Surrogate-model predictions

ML-predicted r²SCAN+rVV10 predicts that a CsCl-type TiTc (110)/rhombohedral Ga2O3 (0001) stack (remark: this method failed a lab check: work of separation) has an interfacial work of separation of 2.21 J/m2. ML-predicted r²SCAN+rVV10 predicts that a D03 LaMg3 (110)/hexagonal NbN (10-10) stack has an interfacial work of separation of 2.58 J/m2. ML-predicted r²SCAN+rVV10 predicts that a monoclinic Zn2V2O7 (110)/tetragonal K2HgO2 (110) stack has an interfacial work of separation of 0.7 J/m2. ML-predicted r²SCAN+rVV10 gives Pm-3m YB6(110) on R-3m BaGeF6(01-12) (remark: this method failed a lab check: work of separation) an interfacial work of separation of 1.08 J/m2. ML-predicted r²SCAN+rVV10 gives a hexagonal Tc (10-10)/monoclinic MgV2O6 (001) stack (remark: this method failed a lab check: work of separation) an interfacial work of separation of 1.7 J/m2. ML-predicted r²SCAN+rVV10 gives Ce(001) on ZrO2-ended BaZrO3(001) (cubic perovskite structure) (remark: this method failed a lab check: a work of adhesion's change between two substrates) an interfacial work of separation of 1.59 J/m2. ML-predicted r²SCAN+rVV10 gives a fcc Cu (100)/rhombohedral RbTmO2 (0001) stack (remark: this method failed a lab check: work of separation) an interfacial work of separation of 0.41 J/m2. ML-predicted r²SCAN+rVV10 gives P63/mmc Cd(0001) on P-6m2 NbN(10-10) an interfacial work of separation of 1 J/m2. ML-predicted r²SCAN+rVV10 gives a cubic ThN (100)/tetragonal CdSnP2 (100) stack (remark: this method failed a lab check: work of separation) an interfacial work of separation of 1.42 J/m2. ML-predicted r²SCAN+rVV10 gives I-43d Bi4Si3O12(110) on P42/nmc ZrO2(100) an interfacial work of separation of 1.41 J/m2. ML-predicted r²SCAN+rVV10 predicts that an A15 Nb3Te (100)/hexagonal close-packed Lu (10-10) stack has an interfacial work of separation of 3.39 J/m2. ML-predicted r²SCAN+rVV10 gives a hexagonal MoC (10-11)/hexagonal MoTe2 (0001) stack (remark: this method failed a lab check: work of separation) an interfacial work of separation of 1.08 J/m2.